Neural-network predictions for materials that may not exist.

Compound; Space group; Theory; R2SCAN gap with the coupling [eV]
Rb8H5S2Br4Cl3; F222, no. 22; ML-r2SCAN + SOC; 4.3